Estimated by a model fitted to DFT

crystal & method & remark & work of separation [J/m²] \\
\hline
film of Ba$_{2}$Nb$_{5}$O$_{9}$ (001) [P4/mmm] on Ni (111) [Fm$\bar{3}$m] & ML-predicted r²SCAN+rVV10 & - & 2 \\
film of TiSi$_{2}$ (010) [Cmcm] on NaCl (100) [Fm$\bar{3}$m] & ML-predicted r²SCAN+rVV10 & this method failed a lab check: work of separation & 0.5 \\
film of TiB$_{2}$ (10$\bar{1}$1) [P6/mmm] on PbF$_{2}$ (111) [Fm$\bar{3}$m] & ML-predicted r²SCAN+rVV10 & this method failed a lab check: work of separation & 1 \\
film of TaN (10$\bar{1}$0) [P$\bar{6}$m2] on Nb$_{2}$Se$_{9}$ (010) [P$\bar{1}$] & ML-predicted r²SCAN+rVV10 & this method failed a lab check: work of separation & 0.5 \\
Im-3m Na(100) on P6222 NbGe2(0001) & ML-predicted r²SCAN+rVV10 & - & 1 \\
R3m MoS2(0001) on Pmc21 AlInN2(110) [wurtzite (10-10)] & ML-predicted r²SCAN+rVV10 & - & 0.7 \\
rock salt-type MgO (001) with a Na (110) overlayer & ML-predicted r²SCAN+rVV10 & this method failed a lab check: a work of adhesion's change between two substrates & 0.2 \\
film of Cu$_{2}$SnTe$_{3}$ (010) [Imm2] on CaAg (010) [Cmcm] & ML-predicted r²SCAN+rVV10 & - & 1.5 \\
film of RuO$_{2}$ (110) [P4$_{2}$/mnm] on ThCl$_{4}$ (001) [I4$_{1}$/amd] & ML-predicted r²SCAN+rVV10 & this method failed a lab check: work of separation & 1.1 \\
film of Nb$_{5}$Te$_{4}$ (110) [I4/m] on HfMo$_{2}$ (110) [Fd$\bar{3}$m] & ML-predicted r²SCAN+rVV10 & - & 2.4 \\
film of HfMo$_{2}$ (110) [Fd$\bar{3}$m] on Mo$_{2}$B (001) [I4/mcm] & ML-predicted r²SCAN+rVV10 & - & 5.2 \\
Pbcn W2C(010) on Fd-3m LuIr2(111) & ML-predicted r²SCAN+rVV10 & - & 4.8 \\